In place of calculations or measurements, all entries below give a machine-learned model's estimate of what the named method would yield. Some random noise has been added.

The table lists the surrogate r²SCAN film-substrate work of separation (including relaxation, with the impurity remaining on the surface where it is more stable) for a film of chromium(110) on tantalum hemicarbide (011̄2) (anti-CdI2 type) with 13.3 atoms of F per square nanometre at the interface (remark: not checked against measurements) as 1.03 J m-2.
Evaluating the relaxed work of separation (impurity left on the energetically preferred surface) for ruthenium(0001) on tantalum hemicarbide (011̄2) (anti-CdI2 type) with an amount of S equivalent to 0.86 ML where the two meet (remark: this method has passed no lab check, and failed one on pairs that react) with surrogate r2SCAN+rVV10 gives 3.06 J m-2.
Within the surrogate r²SCAN approximation, the segregation energy (negative when the best interface site is more stable than a site inside the semiconductor) for C on the Si sublattice placed at the pentatantalum trisilicide-on-SiGe(001) interface (remark: an idealized interface) takes the value about -1.6 eV.
At the surrogate r2SCAN+rVV10 level, the relaxed work of adhesion for rhenium(0001) deposited over 12.4 atoms of F per square nanometre on lanthanum oxyorthosilicate (1̄01) (X1 oxyorthosilicate type) (remark: this method failed a lab check: a work of adhesion's change between two substrates) is 1.6 J m-2.
Entry for a layer of ruthenium(0001) on a substrate of lithium tantalate (101̄0) (lithium niobate type) with 4.3 atoms/nm² of C sandwiched between them (remark: this method failed a lab check: a work of adhesion's change between two substrates): surrogate r2SCAN+rVV10 film-substrate work of separation (including relaxation, with the impurity remaining on the surface where it is more stable) = 1.0 J m-2.
With exchange and correlation described by surrogate r²SCAN, the film-substrate work of separation (including relaxation, with the impurity remaining on the surface where it is more stable) for the ruthenium aluminide (110)/molybdenum diboride (101̄4) (rhombohedral molybdenum diboride type) interface with B at a dose of 1.3e15 cm^-2 (remark: not checked against measurements) is 3.1 J m-2.
Surrogate r²SCAN predicts the interfacial dopant segregation energy for the Ag interstitial placed at the osmium-on-germanium(001) interface (remark: an idealized interface) to be -2.2 eV.
What does surrogate HSE06 give for the binding energy (positive if they attract) (between neutral defects) of a pair made of a lanthanum-on-germanium substitution and interstitial tantalum (La_Ge–Ta_i) in zinc-blende SiGe (F-43m, no. 216, ordered alloy)? 2.1 eV.
With the surrogate r²SCAN functional, the minimum segregation energy (interface minus semiconductor interior, at the most favourable site) for a substitutional In atom at the SiGe(001) face beneath a layer of iron tetraboride (relaxed from COD 1512396) (remark: an idealized interface) works out to about -1.42 eV.
Checked the surrogate HSE06 binding energy of the complex for neutral defects (isolated defects minus complex) for a phosphorus–tungsten defect pair (P_O–W_i) in tetragonal SrTiO3 (I4/mcm) and got about 3.6 eV.
Estimated binding energy (positive if they attract) (between neutral defects) for calcium incorporated on the hafnium sublattice next to interstitial ruthenium in monoclinic HfO$_2$ (P2$_1$/c) (surrogate HSE06): about 5.28 eV.
This section concerns Br on Si's site next to interstitial Ag in zinc-blende SiGe (F-43m, an ordered alloy), whose association energy (energy cost of separating the pair) for neutral pair from neutral constituents in surrogate HSE06 is about 1.65 eV.
The surrogate r²SCAN relaxed separation energy per unit area for nickel monoaluminide (110) deposited over Mg at an areal density of 3.4 nm^-2 on Ti-ended titanium diboride (0001) (aluminium diboride type) (remark: not checked against measurements) is about 1.7 J m-2.
In this work, the capture energy (drop in energy on adding one neutral interstitial to the neutral cluster) for an interstitial Zn atom added to a vacancy decorated with one P on adjacent substitutional sites in diamond cubic Si (Fd-3m) at the surrogate HSE06 level is about 5.1 eV.
